Output of a DFT surrogate for possibly hypothetical materials (not simulated directly).

With ML-r2SCAN+D3, we obtain for amorphous gallium-germanium-selenium (33 at.% Ga, 38 at.% Ge and 29 at.% Se) (remark: a learned potential made the glass) a formation energy of -0.30 eV/atom.

With ML-DFT-r2SCAN, we obtain for amorphous Ge oxynitride with 23% N (remark: a learned potential made the glass) a formation energy of -1.68 eV/atom.

Calculations on amorphous germanium-silicon-antimony-selenium-sulfur (11 at.% Ge, 17 at.% Si, 13 at.% Sb, 19 at.% Se and 40 at.% S) with ML-r2SCAN+D3 (remark: a learned potential made the glass) yield a formation energy of -0.38 eV/atom.

Calculations on a-Si20.9Al15.2Y1.9O51.5N10.6 with ML-DFT-r2SCAN (remark: a learned potential made the glass) yield a formation energy of -2.67 eV/atom.

Calculations on a-Ge22.8Al6.9Ti4.8O65.5 with ML-DFT-r2SCAN (remark: a learned potential made the glass) yield a formation energy of -2.43 eV/atom.

With ML-DFT-r2SCAN, we obtain for a-Si15.5Al13.7Sc7.7O63.1 (remark: a learned potential made the glass) a formation energy of -3.14 eV/atom.

Calculations on a-Si29.8Sr9.4O44.4N16.4 with ML-DFT-r2SCAN (remark: a learned potential made the glass) yield a formation energy of -2.47 eV/atom.

With ML-DFT-r2SCAN, we obtain for a-Ge17.9Y12.4Al8.6O48.9N12.2 (remark: a learned potential made the glass) a formation energy of -2.49 eV/atom.

With ML-r2SCAN+D3, we obtain for amorphous Si6Te94 (remark: a learned potential made the glass) a formation energy of 0.10 eV/atom.

Calculations on amorphous Si80Sc17La3 oxynitride with 11% N with ML-DFT-r2SCAN (remark: a learned potential made the glass) yield a formation energy of -2.81 eV/atom.

Calculations on a-Ga22.4Y17.6O60 with ML-DFT-r2SCAN (remark: a learned potential made the glass) yield a formation energy of -2.87 eV/atom.

Calculations on amorphous germanium-selenium (35 at.% Ge and 65 at.% Se) with ML-r2SCAN+D3 (remark: a learned potential made the glass) yield a formation energy of -0.18 eV/atom.

With ML-r2SCAN+D3, we obtain for amorphous germanium-silicon-antimony-tellurium-sulfur (24 at.% Ge, 12 at.% Si, 19 at.% Sb, 11 at.% Te and 34 at.% S) (remark: a learned potential made the glass) a formation energy of -0.19 eV/atom.

With ML-r2SCAN+D3, we obtain for amorphous gallium-germanium-selenium (9 at.% Ga, 27 at.% Ge and 64 at.% Se) (remark: a learned potential made the glass) a formation energy of -0.27 eV/atom.

Calculations on amorphous silicon-arsenic-selenium (30 at.% Si, 9 at.% As and 61 at.% Se) with ML-r2SCAN+D3 (remark: a learned potential made the glass) yield a formation energy of -0.33 eV/atom.

With ML-DFT-r2SCAN, we obtain for a-Ti19.5Si9.2Sc5.5O65.8 (remark: a learned potential made the glass) a formation energy of -3.02 eV/atom.